Surrogate-model predictions (not first-principles results).

NaSrCdAlS₄ in Pc, at 300 kelvin | ML-r²SCAN+rVV10 | isotope-pure lattice thermal conductivity (LTC) 1.05 W/(m·K)
CuMg5Ni2O8 in P4/mmm, at 300 K | ML-r²SCAN+U | isotope-pure lattice thermal conductivity (LTC) 18.8 W/(m·K)
LiMoS₂ in P-1, at 300 kelvin | ML-r²SCAN+rVV10 | isotope-pure lattice thermal conductivity (LTC) 8.5 W/(m·K)
Lu₂B₄O₉ in Pc | ML-r²SCAN | r2SCAN-BTE orientationally averaged lattice thermal conductivity at 300 K in the isotopically pure limit 4.1 W/(m·K)
Zn2ThO4 in P4/mmm, temperature: 300 | ML-r²SCAN | r2SCAN-BTE orientationally averaged lattice thermal conductivity at 300 K in the isotopically pure limit 8.4 W/(m·K)
InGa₃Se₅ in P1, at 300 kelvin | ML-r²SCAN | isotope-pure lattice thermal conductivity (LTC) 0.91 W/(m·K)
Ca₃W₂O₉ in C2/c | ML-r²SCAN | r2SCAN-BTE orientationally averaged lattice thermal conductivity at 300 K in the isotopically pure limit 2.09 W/(m·K)
BeCdSi₂P₄ in I-4m2 | ML-r²SCAN | r2SCAN-BTE orientationally averaged lattice thermal conductivity at 300 K in the isotopically pure limit 24.1 W/(m·K)
Zr3GeO8 in P-43m | ML-r²SCAN | r2SCAN-BTE orientationally averaged lattice thermal conductivity at 300 K in the isotopically pure limit 7.8 W/(m·K)
InAsS₃ in P2₁/m, at 300 kelvin | ML-r²SCAN+rVV10 | isotope-pure lattice thermal conductivity (LTC) 2.35 W/(m·K)
Rb₂S₃ in Cmc2₁, at 300 kelvin | ML-r²SCAN+rVV10 | isotope-pure lattice thermal conductivity (LTC) 0.86 W/(m·K)
AgCuHgTeS₄ in I-4, at 300 kelvin | ML-r²SCAN | isotope-pure lattice thermal conductivity (LTC) 0.48 W/(m·K)
BaAuSF in Cmme, at 300 K | ML-r²SCAN | isotope-pure lattice thermal conductivity (LTC) 2.31 W/(m·K)
CaAl₂Te₄ in Amm2, temperature: 300 | ML-r²SCAN+rVV10 | r2SCAN-BTE orientationally averaged lattice thermal conductivity at 300 K in the isotopically pure limit 1.68 W/(m·K)
Cu₃VTe₂Se₂ in Cmm2, at 300 kelvin | ML-r²SCAN | isotope-pure lattice thermal conductivity (LTC) 6.5 W/(m·K)
LaWO₄ in Cmmm, at 300 kelvin | ML-r²SCAN+U | isotope-pure lattice thermal conductivity (LTC) 8.4 W/(m·K)
K₃Tl₂In₂Te₉Au₅ in I222, temperature: 300 | ML-r²SCAN | r2SCAN-BTE orientationally averaged lattice thermal conductivity at 300 K in the isotopically pure limit 0.246 W/(m·K)
Cu₄CdCoSn₂S₈ in C2, at 300 kelvin | ML-r²SCAN | isotope-pure lattice thermal conductivity (LTC) 6.4 W/(m·K)
Na₃ScSi₆O₁₅ in C2/m | ML-r²SCAN | r2SCAN-BTE orientationally averaged lattice thermal conductivity at 300 K in the isotopically pure limit 2.04 W/(m·K)
AgTaSO₆ in P2₁/c, at 300 kelvin | ML-r²SCAN | isotope-pure lattice thermal conductivity (LTC) 0.91 W/(m·K)
ZnMo₅Se₉O₅ in P-1, at 300 kelvin | ML-r²SCAN | isotope-pure lattice thermal conductivity (LTC) 8.2 W/(m·K)
CuPdO₃ in R3c, at 300 kelvin | ML-r²SCAN | isotope-pure lattice thermal conductivity (LTC) 22.0 W/(m·K)
YbAl₃(GdO₃)₄ in R32, at 300 kelvin | ML-r²SCAN | isotope-pure lattice thermal conductivity (LTC) 3.6 W/(m·K)
SrRhIrO₆ in P2₁/m, at 300 kelvin | ML-r²SCAN | isotope-pure lattice thermal conductivity (LTC) 5.3 W/(m·K)